* SiGe(110) [F4̄3m]/Y₆WO₁₂(112̄0) [R3̄] heterostructure: ML-r2SCAN+rVV10 with HSE06 band edges valence band offset (SiGe relative to Y₆WO₁₂) 2.41 eV
* RbAuGa₂ intermetallic in Cmcm: ML-r2SCAN predicted bandgap energy 0.00 eV